Estimates for ideal, clean interfaces

ML-predicted r2SCAN+rVV10 gives cubic calcium(110) grown on cubic carbon(111) (remark: this method failed a lab check: work of separation) a work of separation per unit area of 3.11 J/m².
ML-predicted r2SCAN+rVV10 predicts that rhombohedral KHoS2(10-14) grown on cubic indium arsenide (110) has a work of separation per unit area of 0.5 J/m².
ML-predicted r2SCAN+rVV10 predicts that cubic Ir3Ge7(100) grown on tetragonal niobium arsenide (001) has a work of separation per unit area of 3.61 J/m².
ML-predicted r2SCAN+rVV10 gives rhombohedral nickel subsulfide (01-12) grown on orthorhombic lanthanum ferrite (100) (remark: this method failed a lab check: work of separation) a work of separation per unit area of 1.78 J/m².
ML-predicted r2SCAN+rVV10 predicts that a ruthenium aluminide (110) coating on CrB-structured niobium monoboride (010) (remark: this method has passed no lab check, and failed one on pairs that react) has an interface separation energy of 4.52 J/m².
ML-predicted r2SCAN+rVV10 predicts that a tungsten(110) coating on N-terminated ε-Fe2N-structured ditantalum nitride (11−21) (remark: this method has passed no lab check, and failed one on pairs that react) has an interface separation energy of 3.93 J/m².
ML-predicted r2SCAN+rVV10 predicts that tetragonal Mo3B2(100) grown on tetragonal HgCdTe2(100) [zincblende (110)] (remark: this method failed a lab check: work of separation) has a work of separation per unit area of 1.95 J/m².
ML-predicted r2SCAN+rVV10 predicts that AgMg(110) on PbF2(110) (fluorite structure) (remark: this method failed a lab check: a work of adhesion's change between two substrates) has an interface separation energy of 0.81 J/m².
ML-predicted r2SCAN+rVV10 predicts that cubic ScPd3(111) grown on L12 VIr3(111) has a work of separation per unit area of 4.74 J/m².
ML-predicted r2SCAN+rVV10 predicts that Pnma HfSi(001) on P-3m1 MgBe2N2(0001) (remark: this method failed a lab check: work of separation) has a work of separation per unit area of 1.03 J/m².
ML-predicted r2SCAN+rVV10 gives Pna21 BiInO3(100) on R-3m RbHoO2(10-11) a work of separation per unit area of 1.06 J/m².
ML-predicted r2SCAN+rVV10 predicts that tetragonal niobium phosphide (001) grown on bcc cesium(100) has a work of separation per unit area of 0.77 J/m².
ML-predicted r2SCAN+rVV10 gives hexagonal titanium monoselenide (10-10) grown on tetragonal yttrium pyrogermanate (001) (remark: this method failed a lab check: work of separation) a work of separation per unit area of 1.13 J/m².
ML-predicted r2SCAN+rVV10 gives cubic TbHg(110) grown on cubic Nb3Al2C(110) a work of separation per unit area of 2.79 J/m².
ML-predicted r2SCAN+rVV10 gives MoSi2-type TaNi2(110) grown on orthorhombic LiC(101) (remark: this method failed a lab check: work of separation) a work of separation per unit area of 1.84 J/m².
ML-predicted r2SCAN+rVV10 predicts that CsCl-type LiTl(100) grown on tetragonal Ta2Ni(101) has a work of separation per unit area of 2.4 J/m².